Estimates, from a fitted model

# ML-estimated mean atomic volume [Å^3]; ML-estimated heat conductivity [W/(m K)]; ML-estimated incompressibility [GPa]; ML-estimated modulus of elasticity [gigapascals]
HSnZr$_3$ = 17.96 13.1 115 150
Cd$_4$HgNaO$_{13}$P$_3$ = 12.71 1.65 100 90
CsNaSiB3HO8 = 12.56 1.39 38.6 62
LaC$_8$O$_6$Cl$_4$ = 18.89 2.71 13.8 16
Se$_2$O$_5$F$_2$ = 15.11 2.09 15.1 23
Sr8Li2V2WO17 = 14.08 1.42 87 120
lanthanum holmium antimonide LaHoSb = 30.2 5.5 62 90
TbMg3P3 = 21.5 3.51 63 100